These calculated values have been blurred a little, so none is exact

approximate hybrid DFT (HSE06) gives a cadmium–nitrogen defect pair (Cd_{Ga}–N_{P}) in zincblende GaP (F-43m) an association energy (neutral defects, positive if bound) of 0.24 eV.